KLiSn2N2 in Pmn2_1, orthorhombic, (1 1 0) facet
functional: ML-r²SCAN+rVV10
surface energy: 0.7 J/m²

bilayer of BiSe2O5(OH)
functional: ML-r²SCAN+rVV10
remark: this method failed a lab check
work of separation: 0.30 J/m²

Y4ScIn5 in P4/mmm, tetragonal, (1 1 2) facet
functional: ML-r2SCAN
work function: 3.6 eV

Pd(100) [Fm-3m] on top of SnO2(100) [P4_2/mnm], fit 2
functional: ML-r²SCAN+rVV10 with HSE06 band edges
remark: this method failed a lab check
electron barrier: 0.1 eV